Machine-learning estimates, not calculations

At the estimated HSE06 level, Ge on Mo's site next to Mg on Mo's site in 2H-MoS2 in P63/mmc (remark: shallow levels aren't counted) shows a -1/-2 level, VBM-referenced of 0.52 eV.